Neural-network predictions for real and hypothetical materials

WFe14Si (Cmmm), (110) surface
functional: ML-DFT-r2SCAN
E_surf: 2.55 J m-2

PCl2 (Pnma), (101) surface
functional: ML-r²SCAN+rVV10
E_surf: 0.10 J m-2